{"compound": "Ba2SrMgTa2O9", "space_group": "P63/mmc", "method": "ML-DFT-r2SCAN", "band-gap shift per unit pressure [meV/GPa]": 6}
{"compound": "triclinic Fe₅(SO₃)₆Cl₂", "space_group": "P1", "method": "ML-r2SCAN+U+rVV10", "band-gap shift per unit pressure [meV/GPa]": -19}
{"compound": "orthorhombic Rb₂OSi₂", "space_group": "Cmcm", "method": "ML-r2SCAN+rVV10", "band-gap shift per unit pressure [meV/GPa]": 20}
{"compound": "hexagonal Ga₅C₃N", "space_group": "P6₃mc", "method": "ML-DFT-r2SCAN", "band-gap shift per unit pressure [meV/GPa]": 12}
{"compound": "orthorhombic AlTaO₄", "space_group": "Cmmm", "method": "ML-DFT-r2SCAN", "band-gap shift per unit pressure [meV/GPa]": -3}
{"compound": "monoclinic Ca₂CdTeO₆", "space_group": "P2₁/c", "method": "ML-DFT-r2SCAN", "band-gap shift per unit pressure [meV/GPa]": 47}
{"compound": "Cd2TiWO6", "space_group": "I4/mmm", "method": "ML-r2SCAN+U", "band-gap shift per unit pressure [meV/GPa]": -6}
{"compound": "KVO(SeO4)2", "space_group": "P212121", "method": "ML-DFT-r2SCAN", "band-gap shift per unit pressure [meV/GPa]": 6}
{"compound": "monoclinic Zn₃Al₄Sc₂O₁₂", "space_group": "C2/m", "method": "ML-r2SCAN+U", "band-gap shift per unit pressure [meV/GPa]": 23}
{"compound": "monoclinic ordered Ti₀.₅Hf₀.₅O₂", "space_group": "P2₁/c", "method": "ML-r2SCAN+U", "band-gap shift per unit pressure [meV/GPa]": 9}
{"compound": "RaRuO3", "space_group": "R-3m", "method": "ML-DFT-r2SCAN", "band-gap shift per unit pressure [meV/GPa]": -6}
{"compound": "monoclinic Na₃Hf₃InAs₄O₁₉", "space_group": "Pm", "method": "ML-DFT-r2SCAN", "band-gap shift per unit pressure [meV/GPa]": 44}
{"compound": "Li6Mg4Mn17O37", "space_group": "C2/m", "method": "ML-r2SCAN+U", "band-gap shift per unit pressure [meV/GPa]": -10}
{"compound": "orthorhombic MgSc₂O₄", "space_group": "Imma", "method": "ML-DFT-r2SCAN", "band-gap shift per unit pressure [meV/GPa]": 8}
{"compound": "AlCu2H3Se4O5", "space_group": "P63/m", "method": "ML-DFT-r2SCAN", "band-gap shift per unit pressure [meV/GPa]": -11}
{"compound": "tetragonal Ba₃SeO₆", "space_group": "P4₂/m", "method": "ML-DFT-r2SCAN", "band-gap shift per unit pressure [meV/GPa]": 46}
{"compound": "CdAlSbSe", "space_group": "R3m", "method": "ML-r2SCAN+rVV10", "band-gap shift per unit pressure [meV/GPa]": 47}
{"compound": "monoclinic ZrOsC₆BrN₆", "space_group": "C2", "method": "ML-DFT-r2SCAN", "band-gap shift per unit pressure [meV/GPa]": -4}
{"compound": "orthorhombic K₂SeOF₄", "space_group": "Cmcm", "method": "ML-DFT-r2SCAN", "band-gap shift per unit pressure [meV/GPa]": -3}
{"compound": "cubic CaPt₃Ga₂Ta₂O₁₂", "space_group": "Pn3̄", "method": "ML-DFT-r2SCAN", "band-gap shift per unit pressure [meV/GPa]": 11}
{"compound": "Sb2P2O7", "space_group": "C2/c", "method": "ML-DFT-r2SCAN", "band-gap shift per unit pressure [meV/GPa]": -22}
{"compound": "monoclinic C₁₄H₁₆N₂O₂", "space_group": "P2₁", "method": "ML-r2SCAN+rVV10", "band-gap shift per unit pressure [meV/GPa]": -86}
{"compound": "orthorhombic Ga₂S₃", "space_group": "Fddd", "method": "ML-DFT-r2SCAN", "band-gap shift per unit pressure [meV/GPa]": -18}